Q: What does ML-HSE06 with spin–orbit coupling give for the InAlP (68.75% In)–In0.5Al0.5As0.75Sb0.25 heterointerface on In0.5Al0.5As0.75Sb0.25(001) (remark: this method failed a lab check)?
A: The conduction band discontinuity ΔEc (positive if higher in In0.5Al0.5As0.75Sb0.25) is -0.11 eV.